Machine-learning estimates, not calculations

{"formula": "P63/mmc GaS (0001)/R-3m TlSbTe2 (11-20)", "xc": "ML-estimated r2SCAN+rVV10", "work per unit area to separate the interface into two free surfaces [J/m2]": 0.24}
{"formula": "I-42m Zr3GeO8 (101)/F-43m CuBr (110)", "xc": "ML-estimated r2SCAN+rVV10", "work per unit area to separate the interface into two free surfaces [J/m2]": 0.88}
{"formula": "Cmcm ScSi(111) on F-43m GaAs(110)", "xc": "ML-estimated r2SCAN+rVV10", "remark": "this method failed a lab check: work of separation", "work per unit area to separate the interface into two free surfaces [J/m2]": 1.31}
{"formula": "Pnnm Zr2Se (100)/Im-3m Fe (111)", "xc": "ML-estimated r2SCAN+rVV10", "work per unit area to separate the interface into two free surfaces [J/m2]": 2.72}
{"formula": "Cmcm TiSi2 (010)/I4/mcm Mo5Si3 (110)", "xc": "ML-estimated r2SCAN+rVV10", "work per unit area to separate the interface into two free surfaces [J/m2]": 4.01}
{"formula": "Fm-3m Co(111) on Cmcm NbB(001)", "xc": "ML-estimated r2SCAN+rVV10", "work per unit area to separate the interface into two free surfaces [J/m2]": 4.26}
{"formula": "P63/mmc Ti2GaC (0001)/P63/mmc AlTi4N3 (0001)", "xc": "ML-estimated r2SCAN+rVV10", "work per unit area to separate the interface into two free surfaces [J/m2]": 5.06}
{"formula": "Fm-3m HfC (100)/R-3c FeBO3 (10-14)", "xc": "ML-estimated r2SCAN+rVV10", "remark": "this method failed a lab check: work of separation", "work per unit area to separate the interface into two free surfaces [J/m2]": 1.25}
{"formula": "R-3m Ba2NF(10-14) on Cmc21 Cs2S3(010)", "xc": "ML-estimated r2SCAN+rVV10", "work per unit area to separate the interface into two free surfaces [J/m2]": 0.46}
{"formula": "Im-3m Nb (110)/I41/amd Sn (100)", "xc": "ML-estimated r2SCAN+rVV10", "work per unit area to separate the interface into two free surfaces [J/m2]": 2.84}
{"formula": "Pmmn CuTe (001)/F-43m GaP (110)", "xc": "ML-estimated r2SCAN+rVV10", "remark": "this method failed a lab check: work of separation", "work per unit area to separate the interface into two free surfaces [J/m2]": 0.27}
{"formula": "P4/mbm Mo3B2(110) on P21/m HfS3(001)", "xc": "ML-estimated r2SCAN+rVV10", "remark": "this method failed a lab check: work of separation", "work per unit area to separate the interface into two free surfaces [J/m2]": 3.49}
{"formula": "I4/mmm MoSi2 (110)/P-3m1 Co2AlSi2 (01-11)", "xc": "ML-estimated r2SCAN+rVV10", "work per unit area to separate the interface into two free surfaces [J/m2]": 3.15}
{"formula": "Pnma Nb2C (201)/P63/mmc Tl (0001)", "xc": "ML-estimated r2SCAN+rVV10", "work per unit area to separate the interface into two free surfaces [J/m2]": 2.09}
{"formula": "P4/mcc NbTe4 (110)/P42/mnm ZnF2 (100)", "xc": "ML-estimated r2SCAN+rVV10", "remark": "this method failed a lab check: work of separation", "work per unit area to separate the interface into two free surfaces [J/m2]": 0.29}
{"formula": "Fm-3m Co2MnSi(111) on P42/mnm Ti2N(111)", "xc": "ML-estimated r2SCAN+rVV10", "work per unit area to separate the interface into two free surfaces [J/m2]": 4.28}
{"formula": "Pt(001) on MoB2(10−14) (rhombohedral MoB2 structure)", "xc": "ML-estimated r2SCAN+rVV10", "remark": "this method has passed no lab check, and failed one on pairs that react", "reversible work per unit area to separate the interface into two free surfaces [J/m2]": 4.39}
{"formula": "Pnma Cr3C2 (001)/P63mc MoN (10-10)", "xc": "ML-estimated r2SCAN+rVV10", "work per unit area to separate the interface into two free surfaces [J/m2]": 5.44}
{"formula": "P63/mmc Mg (0001)/P63mc GaN (10-10)", "xc": "ML-estimated r2SCAN+rVV10", "remark": "this method failed a lab check: work of separation", "work per unit area to separate the interface into two free surfaces [J/m2]": 1.93}
{"formula": "Fd-3m Bi2Ir2O7 (100)/I4/m Ti5Te4 (110)", "xc": "ML-estimated r2SCAN+rVV10", "work per unit area to separate the interface into two free surfaces [J/m2]": 1.58}
{"formula": "Y(0001) on Mg-ended MgB2(0001) (aluminium diboride structure)", "xc": "ML-estimated r2SCAN+rVV10", "remark": "this method has passed no lab check, and failed one on pairs that react", "reversible work per unit area to separate the interface into two free surfaces [J/m2]": 2.04}
{"formula": "P63/mmc Ho (10-10)/Pmc21 AlInN2 (100) [wurtzite (11-20)]", "xc": "ML-estimated r2SCAN+rVV10", "remark": "this method failed a lab check: work of separation", "work per unit area to separate the interface into two free surfaces [J/m2]": 3.04}
{"formula": "P-6m2 NbN(10-10) on I4/mcm Nb5Si3(100)", "xc": "ML-estimated r2SCAN+rVV10", "work per unit area to separate the interface into two free surfaces [J/m2]": 2.82}
{"formula": "P-62m TaN (10-11)/Pm-3m TmIn3 (100)", "xc": "ML-estimated r2SCAN+rVV10", "work per unit area to separate the interface into two free surfaces [J/m2]": 2.38}
{"formula": "P6/mmm AlB2 (10-11)/Cmcm BaPd (010)", "xc": "ML-estimated r2SCAN+rVV10", "work per unit area to separate the interface into two free surfaces [J/m2]": 1.37}
{"formula": "Pnma Co2Si (001)/Pnma InSbS3 (001)", "xc": "ML-estimated r2SCAN+rVV10", "remark": "this method failed a lab check: work of separation", "work per unit area to separate the interface into two free surfaces [J/m2]": 1.6}
{"formula": "P-4m2 AlGaAs2 (100) [zincblende (110)]/I4/mmm Na2HgO2 (001)", "xc": "ML-estimated r2SCAN+rVV10", "work per unit area to separate the interface into two free surfaces [J/m2]": 0.27}
{"formula": "Pnma TiB (101)/Fm-3m Co2FeAl (110)", "xc": "ML-estimated r2SCAN+rVV10", "work per unit area to separate the interface into two free surfaces [J/m2]": 4.04}
{"formula": "P63/mcm Nb5N6 (0001)/Pm-3m NdZn (100)", "xc": "ML-estimated r2SCAN+rVV10", "work per unit area to separate the interface into two free surfaces [J/m2]": 3.07}
{"formula": "Im-3m Li (110)/I4/mmm NbPd3 (001)", "xc": "ML-estimated r2SCAN+rVV10", "work per unit area to separate the interface into two free surfaces [J/m2]": 2.62}
{"formula": "P4/mmm TiAl (110)/Pnnm FeP2 (101)", "xc": "ML-estimated r2SCAN+rVV10", "remark": "this method failed a lab check: work of separation", "work per unit area to separate the interface into two free surfaces [J/m2]": 3.97}
{"formula": "Pnma ThSe2(101) on P-6c2 BaTiSi3O9(0001)", "xc": "ML-estimated r2SCAN+rVV10", "work per unit area to separate the interface into two free surfaces [J/m2]": 1.15}